Estimates for ideal, clean interfaces

Task: estimate the estimated r2SCAN+rVV10 result for the ZrO₂ (110) [Fm-3m]/Mg₂V₂O₇ (001) [P-1] interface.
Answer: separation work 1.4 J/m^2